These calculated values have been blurred a little, so none is exact

Within approximate HSE06, In on Hf's site next to S on O's site in monoclinic HfO2 (remark: a level of In_Hf–S_O may be missing) is found to have a transition level below conduction band (+1/-1) of 3.46 eV.

Within approximate HSE06, interstitial O and the Be-on-Si substitution side by side in 4H-SiC in P63mc (remark: Be_Si–O_i can rearrange into a lower defect) is found to have a stabilization energy of the pair in Be_Si(-2) + O_i(0) → Be_Si–O_i(-2) of 1.05 eV.

C occupying one O site with Y substituting for Hf as its nearest neighbour in Hf0.5Zr0.5O2 in hafnia's polar orthorhombic form, with Hf and Zr in alternate (001) planes was studied in approximate HSE06 (remark: the host may rearrange around C_O–Y_Hf(+3)), where its charge transition level (+3/+1) below the conduction band minimum equals 2.84 eV.

Within approximate HSE06, Nb on Zr's site next to Sr on Zr's site in monoclinic ZrO2 in P21/c (remark: the host may rearrange around Nb_Zr–Sr_Zr(+1); the host may rearrange around Sr_Zr(0)) is found to have a pair binding energy at total charge +1 of 0.55 eV.

Within approximate HSE06, the Mg_Al-S_N pair in wurtzite AlN is found to have a binding energy for all-neutral constituents of 4.98 eV.

Within approximate HSE06, S on the O site paired with a O vacancy with charge 0 in GeO2 (α-quartz) (remark: The program warned of excitonic_instability at the lowest form or on the highest hop, so an electronic state may not be the lowest; At the highest saddle the closed shell isn't the lowest electronic state) is found to have a migration barrier (along [0 0 1]) of 3.89 eV.

Arsenic on the silicon site beside an aluminum atom occupying a silicon site in silicon was studied in approximate HSE06, where its charge-neutral pair binding energy equals 1.78 eV.

Within approximate r2SCAN, Ti(In) diffusing via V(In) with charge -2 in InP (zinc-blende) is found to have a migration enthalpy (in all three dimensions) of 1.53 eV.

Within approximate HSE06, the B_Ga-Sc_Ga complex in wurtzite GaN is found to have a binding energy (positive if they attract) (Fermi level at the valence band's top) of 0.47 eV.

A nearest-neighbor pair of an extra, interstitial hydrogen atom and fluorine in place of one sulfur atom in bulk 2H-MoS2 was studied in approximate HSE06, where its binding energy associated with F_S(0) + H_i(0) → F_S–H_i(0) equals 1.02 eV.

A complex of a Be_B substitution and a Si_As substitution in zinc-blende BAs was studied in approximate HSE06, where its neutral binding energy equals -0.3 eV.

Within approximate HSE06, Sr on La's site next to interstitial H in hexagonal La2O3 is found to have a E_B (neutral) of 4.9 eV.

Within approximate HSE06, C substituting for O beside a C atom occupying an O site in c-In2O3 (remark: a level of C_O–C_O may be missing) is found to have a charge-neutral pair binding energy of 4.61 eV.

Within approximate HSE06, S on the O site beside Mg on the Si site in alpha-quartz SiO2 in P3221 is found to have a ε(-1/-2) above the valence band maximum of 4.41 eV.

B migration by the interstitial mechanism in Au in Fm-3m (fcc) was studied in approximate r2SCAN, where its rate-limiting migration barrier (in all three dimensions) equals 0.65 eV.

Within approximate HSE06, a complex of substitutional F on the O site and a single H interstitial at nearest-neighbour separation in θ-Al2O3 is found to have a 0/-2 level relative to the VBM of 6.81 eV.

One Ga atom in place of a host Zn atom and substitutional Ag on the Zn site on neighbouring sites in wurtzite ZnO in P63mc was studied in approximate HSE06, where its binding energy, neutral complex from neutral partners equals 1.87 eV.

Vacancy-mediated N_O (V_O partner) in charge state +1 in Ga2O3 in C2/m (β-phase) was studied in approximate r2SCAN, where its long-range migration barrier (along [0 1 0]) equals 2.52 eV.

Within approximate HSE06, Sn on In's site next to Zn on Ga's site in In0.5Ga0.5As, with In and Ga in alternate (001) planes (the real alloy is mostly random) is found to have a binding energy, neutral complex from neutral partners of 0.89 eV.

Within approximate HSE06, Ga in place of one Si atom beside a B_Si substitution in zinc-blende SiGe (an ordered alloy) (remark: B_Si–Ga_Si(-2) can rearrange into a lower defect; B_Si(-1) can rearrange into a lower defect) is found to have a binding energy (positive if they attract) (Fermi level at mid-gap) of -0.04 eV.

C replacing a N atom beside C substituting for B in h-BN was studied in approximate HSE06, where its transition level above valence band (+1/0) equals 0.65 eV.

Within approximate r2SCAN, the +3 state of the interstitial B atom in ZnS (zinc-blende) is found to have a migration barrier (in all three dimensions) of 1.27 eV.

Ga on Mg's site next to Sc on Mg's site in rock-salt MgO was studied in approximate HSE06, where its transition level above valence band (0/-1) equals 6.48 eV.

An extra, interstitial H atom beside a V_Sr vacancy in tetragonal SrTiO3 was studied in approximate HSE06 (remark: sensitive to the host's soft mode; the perfect host can distort, which the reference lacks), where its binding energy evaluated at mid-gap equals 0.86 eV.